A fitted model's guesses:

Calculations on the GdSi/AlGaSb2(110) interface with ML-r²SCAN with HSE06 band edges (remark: this method failed a lab check; 4f levels left out) yield an electron barrier of 0.34 eV.